Surrogate-model predictions

crystal	method	ideal work of separation [J m⁻²]
film of Nb₂GaC(0001) (P6₃/mmc) on Fe₃Al₂Si₄(001) (Cmcm)	ML-estimated r2SCAN+rVV10	4.57
film of Ar(110) (Fm3̄m) on GaSb(110) (F4̄3m)	ML-estimated r2SCAN+rVV10	0.13
film of MgH₂(110) (P4₂/mnm) on TlI(010) (Cmcm)	ML-estimated r2SCAN+rVV10	0.33
film of BaZrO₃(100) (Pm3̄m) on Mg₃NF₃(100) (Pm3̄m)	ML-estimated r2SCAN+rVV10	2.68